Estimates, from a fitted model

# ML-estimated energy gap [eV]; ML-estimated volume per atom [Å³ per atom]
Rb0.95K0.05ReO4 (I4_1/a, No. 88), 4.58, 18.65
Y0.52Dy0.48VO4 (I4_1/amd, No. 141), 3.63, 13.40
La0.2Lu0.8F3, 9.49, 12.67
BeFe2Cl6, 3.79, 22.2
Cs2SeI6, 1.30, 42.6
Ag3SBr0.9I0.1, 1.06, 22.2
La1.22Pr0.78MnNiO6, 1.42, 11.69
K3V2SbSe11, 1.26, 28.1